# Machine-learning estimates for materials that may not exist (not calculations)

When K2Ac2Ti3O10 (space group C2/c) is calculated with ML-r2SCAN+U+rVV10, the E_f is -3.35 eV/atom.

When Zr-Sr-Ta-O glass (cation ratio Zr:Sr:Ta = 80:14:6) is calculated with ML-r2SCAN+rVV10 (remark: a learned potential made the glass), the density ρ is 5.49 g cm⁻³.

We ran ML-r2SCAN+rVV10 with HSE06 band edges on a film of hexagonal YCu₅(112̄1) on cubic CdS(100) (remark: this method failed a lab check) and found that its Schottky barrier height for electrons is 0.35 eV.

We ran ML-DFT-r2SCAN on amorphous HfO₂ with a MgMo metal gate (remark: a learned potential made the glass; this method failed a lab check) and found that its effective work function is 3.32 eV.

When amorphous As51Y30Sc12Al7 oxide is calculated with ML-DFT-r2SCAN (remark: a learned potential made the glass), the energy of formation is -2.75 eV/atom.

We ran ML-r2SCAN+rVV10 on AlScCa₃Sb₄ (space group R3c, rhombohedral) (at 300 K) and found that its κL (isotopically pure) is 1.68 W/(m·K).

When Sb6O5F8 (space group P1) is calculated with ML-r2SCAN+rVV10, the valence-band hole effective mass is 5.4 mₑ.

When InPt₂Sc₂ (space group P4/mbm, tetragonal) is calculated with ML-DFT-r2SCAN, the bulk elastic modulus is 126 GPa.